compound & symmetry & functional & formation enthalpy [eV/atom] \\
\hline
CAuBi2 & P4/nmm & ML-rev-vdW-DF2 & 0.2 \\
Ta2NiInY2Al2 & P-4m2 & ML-r2SCAN & -0.3 \\